Learned estimates of DFT results for materials that may not exist

compound & symmetry & theory & largest electromechanical coupling k_t² [%] \\
\hline
HfCrSi$_{2}$O$_{7}$ & No. 5 & ML-r2SCAN+U and HSE06 & 1.45 \\